Machine-learning estimates, not calculations

Compound & Symmetry & Case & Functional & Remark & Result \\
\hline
wurtzite GaN & - & Br substituting for N next to the Sc-on-Ga substitution & ML-predicted HSE06 & - & pair binding energy (Br_N(+2) + Sc_Ga(0) → Br_N–Sc_Ga(+2)) 0.15 eV \\
α-Al2O3 & - & substitutional F on the O site as a nearest neighbour of an extra K atom between lattice sites & ML-estimated HSE06 & shallow levels aren't counted & CBM-referenced depth of ε(0/-2) 0.36 eV \\
InGaAs2 & - & Pt in interstitial configuration, q = +2, ordered zinc-blende & estimated HSE06 & - & migration barrier 0.86 eV \\
zinc-blende ZnTe & - & interstitial Co atoms carrying total charge +3 & ML-predicted r2SCAN & - & long-range migration barrier 0.88 eV \\
cubic Sc2O3 & Ia-3 & Zn occupying one Sc site next to Y occupying one Sc site & ML-estimated HSE06 & - & neutral complex dissociation energy 0.25 eV \\
zinc-blende GaP & - & interstitial N atom in the first coordination shell of substitutional Na on the Ga site & ML-predicted HSE06 & - & binding energy for E_F pinned at the valence band's top 1.24 eV \\
MgO & Fm-3m & migration of interstitial Ga, rock-salt, charge -1 & ML-predicted HSE06 & - & hopping barrier for long-range diffusion 0.78 eV \\
beta-Si3N4 & P63/m & Zn at a Si site beside Ti in place of one Si atom & ML-estimated HSE06 & shallow levels aren't counted & ε(0/-1) referenced to the valence band edge 0.8 eV \\
diamond cubic Si & - & Cl on Si's site next to Zn on Si's site & ML-predicted HSE06 & - & complex binding energy with E_F at the valence band's top 2.58 eV \\
rutile TiO2 & P42/mnm & F at a site normally held by O as a nearest neighbour of substitutional As on the O site & ML-predicted HSE06 & - & energy released by the reaction As_O(+3) + F_O(+1) → As_O–F_O(+4) 0.11 eV \\
wurtzite ZnO & - & Re interstitial, q = +3 & estimated HSE06 & - & migration barrier 1.43 eV \\
beta-Ga2O3 & - & nearest-neighbour configuration of one C atom in place of a host Ga atom and Be substituting for Ga & ML-predicted HSE06 & - & complex binding energy, Be_Ga(0) + C_Ga(+1) → Be_Ga–C_Ga(+1) 0.66 eV \\